Predictions of a model fitted to DFT for real and hypothetical materials (not simulated directly)

## two-layer Mg2Ga2Se5 slab
ML-r2SCAN+rVV10 results
remark: this method failed a lab check
interfacial work of separation: 0.250 J/m^2

## two-layer InTeBr slab
ML-r2SCAN+rVV10 results
remark: this method failed a lab check
interfacial work of separation: 0.203 J/m^2

## two-layer Bi4Te3Se3 slab
ML-r2SCAN+rVV10 results
remark: this method failed a lab check
interfacial work of separation: 0.292 J/m^2

## bilayer Nb2PdSe6
ML-r2SCAN+rVV10 results
remark: this method failed a lab check
interfacial work of separation: 0.355 J/m^2